Task: estimate the ML-r2SCAN+rVV10 result for Y$_2$AsBBi in C2/m.
Answer: cohesive energy E$_c$ 5.14 eV atom⁻¹

Task: estimate the ML-r2SCAN result for PaUW intermetallic in P6/mmm.
Answer: cohesive energy E$_c$ 6.66 eV atom⁻¹

Q: What does ML-r2SCAN give for MnFe$_3$Zn$_2$Ga$_{10}$ intermetallic in P4/mmm?
A: The cohesive energy E$_c$ is 3.06 eV atom⁻¹.

Q: What does ML-r2SCAN+rVV10 give for As$_2$TeSe$_2$ in R3m?
A: The cohesive energy E$_c$ is 2.89 eV atom⁻¹.

Task: estimate the ML-r2SCAN result for the iron aluminum silicide Fe$_3$Al$_2$Si$_4$ in Cmcm.
Answer: cohesive energy E$_c$ 4.71 eV atom⁻¹

Q: What does ML-r2SCAN give for Hf2V2O9 in C2/c?
A: The cohesive energy E$_c$ is 6.77 eV atom⁻¹.

Q: What does ML-r2SCAN give for Mg2Rh3Ge in P-3m1?
A: The cohesive energy E$_c$ is 4.61 eV atom⁻¹.

Q: What does ML-r2SCAN give for Sr$_{15}$Fe$_2$P$_3$Rh in Pm?
A: The cohesive energy E$_c$ is 2.85 eV atom⁻¹.

Task: estimate the ML-r2SCAN+rVV10 result for the beryllium bismuth sulfide Be$_2$BiS$_4$ in R$\bar{3}$m.
Answer: cohesive energy E$_c$ 3.85 eV atom⁻¹

Q: What does ML-r2SCAN+rVV10 give for Ba$_{18}$La$_6$Tl$_5$As$_6$N$_5$ in I4mm?
A: The cohesive energy E$_c$ is 3.97 eV atom⁻¹.

Q: What does ML-r2SCAN+rVV10 give for the rubidium uranium hafnium telluride Rb$_2$UHfTe$_6$ in Fm$\bar{3}$m?
A: The cohesive energy E$_c$ is 3.92 eV atom⁻¹.

Q: What does ML-r2SCAN+rVV10 give for the magnesium bismuth antimonide Mg$_6$Bi$_3$Sb in Cmc2$_1$?
A: The cohesive energy E$_c$ is 2.43 eV atom⁻¹.